Machine-learning estimates, not calculations

The first-neighbour pair formed by the Zn_C substitutional defect and the Sb_C substitutional defect in 3C-SiC was studied in ML-predicted HSE06 (remark: shallow levels aren't counted), where its +1/0 charge-state transition energy above the VBM equals 0.97 eV. Within ML-estimated HSE06, substitutional selenium on the oxygen sublattice next to the oxygen vacancy in alpha-Al2O3 in R-3c (remark: shallow levels aren't counted) is found to have a -1/-2 level, VBM-referenced of 7.68 eV. Fe at a site normally held by Hf directly beside a single Ta atom replacing Hf in monoclinic HfO2 in P21/c was studied in ML-estimated HSE06 (remark: shallow levels aren't counted), where its thermodynamic 0/-1 level above the valence band equals 3.08 eV. The nearest-neighbour pair of O substituting for C and one F atom in an interstitial position in cubic diamond (C) was studied in surrogate HSE06 (remark: shallow levels aren't counted), where its ε(0/-1) above the valence band maximum equals 3.66 eV. Within ML-estimated HSE, interstitial Li next to interstitial vanadium (V, which isn't a vacancy) in diamond cubic Si in Fd-3m (remark: shallow levels aren't counted) is found to have a transition level above valence band (+1/0) of 0.89 eV. Within ML-HSE06, F substituting for N directly beside the Ga-on-N substitution in wurtzite GaN (remark: shallow levels aren't counted) is found to have a +2/+1 charge-state transition energy above the VBM of 1.59 eV. Within ML-estimated HSE06, the Fe_i-H_i pair in anatase TiO2 (remark: shallow levels aren't counted) is found to have a +4/+3 level relative to the VBM of 1.49 eV. The C_O-Si_Ge pair in α-quartz GeO2 was studied in ML-HSE06 (remark: shallow levels aren't counted), where its ε(-1/-2) referenced to the valence band edge equals 4.61 eV. The Br_N substitutional defect and W substituting for Al side by side in wurtzite AlN was studied in ML-estimated HSE06 (remark: shallow levels aren't counted), where its transition level above valence band (+4/+3) equals 1.66 eV. Al on Ga's site next to Fe on Ga's site in zinc-blende GaAs was studied in ML-estimated HSE06 (remark: shallow levels aren't counted), where its location of ε(0/-1) above the valence band edge equals 0.5 eV. An As_Zn substitution next to Zr replacing a Zn atom in InGaZnO4 in P2/m (an ordered alloy) was studied in estimated HSE06 (remark: shallow levels aren't counted), where its E(+2/+1) − E_VBM equals 2.93 eV. A complex of the K_i defect and the O vacancy at nearest-neighbour separation in β-Ga2O3 in C2/m was studied in ML-HSE06 (remark: shallow levels aren't counted), where its +3/+1 ionization level above the VBM equals 2.4 eV. Interstitial F directly beside Lu substituting for Si in ZrSiO4 in I41/amd was studied in ML-estimated HSE06 (remark: shallow levels aren't counted), where its +2/+1 level, VBM-referenced equals 0.17 eV. Carbon in place of one oxygen atom paired with a nitrogen interstitial in alpha-quartz SiO2 in P3221 was studied in surrogate HSE06 (remark: shallow levels aren't counted), where its ε(-1/-3) above the valence band maximum equals 6.81 eV. Within surrogate HSE06, the Be-on-Mg substitution directly beside substitutional K on the Mg site in periclase (MgO) (remark: shallow levels aren't counted) is found to have a transition level above valence band (+2/+1) of 0.04 eV. Within surrogate HSE06, the Ge_Zr-W_Hf complex in Hf0.5Zr0.5O2 in hafnia's polar orthorhombic form, with Hf and Zr in alternate (001) planes (remark: shallow levels aren't counted) is found to have a transition level above valence band (+3/+2) of 0.35 eV.